Properties predicted by machine learning for materials that may not exist (not simulated directly)

At the ML-r²SCAN+U level, Al2CrMoO6(110) [No. 15] (from the bulk band edges) shows an ionization potential of 5.7 eV.
At the ML-r²SCAN+U level, Mn2Ni3O8(100) [No. 12] (from the bulk band edges) shows an ionization potential of 6.1 eV.
At the ML-r²SCAN+rVV10 level, Cs4OBr2(110) [No. 139] (from the bulk band edges) shows an ionization potential of 2.0 eV.
According to ML-HSE, Ca(H2PO4)2·H2O(001) [No. 2] (from the bulk band edges) has an ionization potential of 8.8 eV.
At the ML-HSE level, LaLu3(RhO3)4(20-1) [No. 15] (from the bulk band edges) shows an ionization potential of 5.4 eV.
According to ML-r²SCAN+rVV10, Ra2UO3N(001) [No. 71] (from the bulk band edges) has an ionization potential of 1.9 eV.
According to ML-HSE, the (011) surface of Y2UPuO8 [P1] (from the bulk band edges) has an ionization potential of 6.8 eV.
At the ML-HSE level, the (001) surface of YF3 [Pcca] (from the bulk band edges) shows an ionization potential of 9.9 eV.
At the ML-HSE level, C13H12HgN8(1-10) [No. 2] (from the bulk band edges) shows an ionization potential of 6.5 eV.
At the ML-r²SCAN+rVV10 level, the (001) surface of LuOI (lutetium oxide iodide) [No. 129] (from the bulk band edges) shows an ionization potential of 6.5 eV.
At the ML-r²SCAN+U+rVV10 level, Sr2CoZrO6(100) [No. 225] (from the bulk band edges) shows an ionization potential of 5.1 eV.
At the ML-HSE level, the (011) surface of CaAlF5 (calcium pentafluoroaluminate) [No. 14] (from the bulk band edges) shows an ionization potential of 10.3 eV.
At the ML-HSE level, TaC2O6(11-2) [No. 2] (from the bulk band edges) shows an ionization potential of 9.1 eV.
According to ML-HSE, B7AlSb8(100) [No. 216] (from the bulk band edges) has an ionization potential of 4.7 eV.
At the ML-r²SCAN level, Ba4Sn3O10(100) [No. 64] (from the bulk band edges) shows an ionization potential of 6.3 eV.
At the ML-HSE level, TbSeBr(001) [No. 59] (from the bulk band edges) (remark: 4f levels left out) shows an ionization potential of 7.0 eV.
According to ML-HSE, MgTiMoO6(20-21) [No. 143] (from the bulk band edges) has an ionization potential of 9.0 eV.
According to ML-HSE, ScSiO3(11-2) [No. 15] (from the bulk band edges) has an ionization potential of 6.2 eV.
According to ML-HSE, the (101) surface of KCuS4 [P212121] (from the bulk band edges) has an ionization potential of 5.0 eV.
According to ML-HSE, YSrPO(0001) [No. 166] (from the bulk band edges) has an ionization potential of 2.7 eV.
At the ML-r²SCAN level, Ca2Cu2S3(51-1) [No. 12] (from the bulk band edges) shows an ionization potential of 4.0 eV.
According to ML-r²SCAN+U, the (10-11) surface of TiAl3O6 [R-3] (from the bulk band edges) has an ionization potential of 4.4 eV.
According to ML-r²SCAN, spinel cobalt(II,III) sulfide(111) (from the bulk band edges) has an ionization potential of 5.8 eV.
At the ML-r²SCAN level, Ba2SrPd3O6(010) [No. 69] (from the bulk band edges) shows an ionization potential of 2.0 eV.
At the ML-r²SCAN+rVV10 level, FeSi6H2O4N2·2H2O(100) [No. 2] (from the bulk band edges) shows an ionization potential of 4.5 eV.
At the ML-r²SCAN level, Sr2MgAlN3(001) [No. 8] (from the bulk band edges) shows an ionization potential of 2.4 eV.
At the ML-r²SCAN level, Ca2P2WO9(11-2) [No. 2] (from the bulk band edges) shows an ionization potential of 5.3 eV.
At the ML-HSE level, ordered SrSe0.8S0.2(001) [No. 71] (from the bulk band edges) shows an ionization potential of 5.0 eV.
According to ML-r²SCAN+U, Mg2MnO4(110) [No. 142] (from the bulk band edges) has an ionization potential of 6.2 eV.
According to ML-r²SCAN, the (10-10) surface of La2TeO6 [P321] (from the bulk band edges) has an ionization potential of 6.1 eV.
According to ML-r²SCAN, Be2GaGe2N5(130) [No. 36] (from the bulk band edges) has an ionization potential of 6.0 eV.
At the ML-r²SCAN level, Ba2PdO3(110) [No. 71] (from the bulk band edges) shows an ionization potential of 3.6 eV.